Output of a DFT surrogate for materials that may not exist (not calculations):

## rhodium ditelluride/1L WSSe (Se side down)
ML-r2SCAN+rVV10 results
unrelaxed work of separation W_sep: 0.31 J/m2

## 35BaO·33HfO2·24SrO·8SiO2 glass
ML-r2SCAN+rVV10 results
remark: a learned potential made the glass
mass density (ρ): 6.08 g/cc

## Si0.82La0.18O1.273N0.424 glass
ML-r2SCAN+rVV10 results
remark: a learned potential made the glass
mass density (ρ): 3.39 g/cc

## ordered Sr0.25Ca0.75ScRhO4 (space group C2/c, no. 15)
ML-HSE06 results
optical dielectric constant: 4.73

## Cu3S2Se2 (space group R-3m), neutral Cu vacancy, Cu-rich
ML-r²SCAN results
formation enthalpy: 0.79 eV

## Al3CrFeB4 (space group Pm, no. 6)
ML-GGA-PBEsol results
bulk elastic modulus: 197 GPa

## BaLaSmCuO5 (space group Cmmm, no. 65)
ML-HSE06 results
remark: 4f levels left out
estimated electronic band gap: 3.23 eV

## RbTl2GeS3 (space group C2/m, no. 12)
ML-r2SCAN+rVV10 results
E_f: -0.71 eV per atom

## MnZnGa (space group P4/nmm, no. 129)
ML-r²SCAN results
estimated electronic band gap: 0.00 eV

## a-La0.6Hf0.4O1.7/InAlAs2
ML-r2SCAN with hybrid band edges results
remark: a learned potential made the glass; this method failed a lab check
CBO (La0.6Hf0.4O1.7 relative to InAlAs2): 1.94 eV

## CuYTe2 (space group I-42d, no. 122), H interstitial defect
an ML model of the study of a defect (r2SCAN, against HSE06's band edges) results
remark: further charges may be stable
ΔE_f of the defect at midgap under optimal growth conditions for its formation: 1.31 eV

## ordered Cs0.5Rb0.5ScBeSe3 (space group Cmcm, no. 63)
ML-r2SCAN+rVV10 results
m_h*: 0.61 m_0